A machine-learned model estimated all of the following values to approximate the stated functional; they are not calculations or measurements. Some random noise has been added.

Method: surrogate HSE06; property: binding energy (drop in energy from two distant neutral defects to one neutral pair); structure: the nearest-neighbour configuration of Cu occupying one Sc site and Re substituting for Sc in bixbyite Sc2O3; value: 2.1 eV.
Within the surrogate HSE06 approximation, the pairing energy (isolated neutral defects minus neutral pair, positive if bound) for the nearest-neighbour configuration of the Al interstitial and substitutional P on the Ge site in germanium takes the value 0.52 eV.
Q: What is the surrogate HSE06 pairwise binding energy for a complex of W occupying one C site and the Br-on-C substitution at nearest-neighbour separation in diamond (remark: all defects neutral)? A: 4.9 eV.
Evaluating the defect-pair binding energy (all species neutral, positive for attraction) for Ge (Fd-3m) with substitutional Co sitting right next to one Cr atom in place of a host Ge atom with surrogate HSE06 gives about 1.4 eV.
Estimated work of separation after relaxation for Sb(0001) on TiO2(110) (rutile structure) with a sheet density of 1.3e15 Zr atoms per cm² where the two meet (remark: this method failed a lab check: a work of adhesion's change between two substrates) (surrogate r2SCAN+rVV10): 2.3 J/m2.
In the case of the first-neighbour pair formed by an extra Li atom on the monolayer and a vacant W site in monolayer WS2, the pair dissociation energy (energy needed to split the neutral pair into isolated neutral defects) from surrogate HSE06 is 3.0 eV.
For an extra Ru atom between lattice sites at the interface of amorphous Ti0.8Si0.2O2 on SiGe(001) (remark: an idealized interface; a learned potential made the glass), the segregation energy (dopant energy at the best interface site minus that inside the semiconductor) expected from surrogate r2SCAN is -0.20 eV.
Modelling a defect pair in crystalline InGaZnO4, with Ga and Zn ordered in rows with S at an interstitial site next to the Cd-on-Zn substitution with surrogate HSE06, one finds that the association energy (energy released on pairing, with all species neutral) is 1.00 eV.
In the case of Na at an interstitial site adjacent to the Ga vacancy in crystalline InGaZnO4, with Ga and Zn ordered in rows (remark: all defects neutral), the defect-pair binding energy from surrogate HSE06 is 5.0 eV.
[surrogate r2SCAN+rVV10] The impurity-modified work of separation for the Os(0001)/TiSi2(010) (C54 structure) stack with 0.69 ML of C between the layers (remark: this method has passed no lab check, and failed one on pairs that react) is about 3.6 J/m².
The pair binding energy for Sn occupying one Ge site directly beside Pd at an interstitial site in Ge (Fd-3m) (remark: all defects neutral), according to surrogate HSE06, is about 0.19 eV.
For reference, the surrogate HSE06 stepwise interstitial binding energy for the complex formed when one Ta atom in an interstitial position joins a single InV defect in silicon (remark: all defects neutral) is 2.65 eV.
If you need the neutral-state binding energy for WSe2 (P63/mmc) containing substitutional P on the W site and the V_W defect as nearest neighbours, surrogate HSE06 gives about 0.4 eV.
This section concerns an extra Cu atom between lattice sites at the buried interface of Zr2Rh (relaxed from COD 1524522)-covered Ge(111) (remark: an idealized interface), whose segregation energy (energy change on moving the dopant from inside the semiconductor to its most stable interface site) in surrogate r2SCAN is about -2.19 eV.
Here the segregation energy (final minus initial energy as the dopant leaves the semiconductor interior for the best interface site) for an interstitial Ag atom at the Si(110) face beneath a layer of Ti2AlN (remark: an idealized interface) is given by surrogate r2SCAN as about -2.6 eV.
With the surrogate r2SCAN functional, the interfacial segregation energy for the amorphous Ti0.8Si0.2O2/SiGe(001) heterointerface hosting a substitutional Zn atom (remark: an idealized interface; a learned potential made the glass) works out to -0.2 eV.
